Machine-learning estimates for possibly hypothetical materials.

We ran ML-r²SCAN+rVV10 on Co (0001) deposited on CaSnO3 (001) (remark: this method failed a lab check) and found that its interfacial cleavage energy is 2.00 J/m^2.
We ran ML-r²SCAN+rVV10 on Ca (001) deposited on NbN (001) (remark: this method failed a lab check) and found that its interfacial cleavage energy is 1.36 J/m^2.
When Ag (001) deposited on rutile-type SiO2 (110) is calculated with ML-r²SCAN+rVV10 (remark: this method failed a lab check), the interfacial cleavage energy is 0.76 J/m^2.
When V (110) deposited on VB (101) is calculated with ML-r²SCAN+rVV10 (remark: this method failed a lab check), the interfacial cleavage energy is 5.43 J/m^2.
We ran ML-r²SCAN+rVV10 on AgMg(110) on WSi2(110) (molybdenum disilicide structure) (remark: this method failed a lab check) and found that its interfacial cleavage energy is 2.27 J/m^2.
We ran ML-r²SCAN+rVV10 on Rh(111) on N-ended Ta2N(11−21) (ε-Fe2N structure) (remark: this method failed a lab check) and found that its interfacial cleavage energy is 3.44 J/m^2.
When RuAl(110) on HfGeO4(112) (scheelite structure) is calculated with ML-r²SCAN+rVV10 (remark: this method failed a lab check), the interfacial cleavage energy is 2.03 J/m^2.
When TiN (001) deposited on Nb-ended NbB2 (0001) is calculated with ML-r²SCAN+rVV10 (remark: this method failed a lab check), the interfacial cleavage energy is 3.08 J/m^2.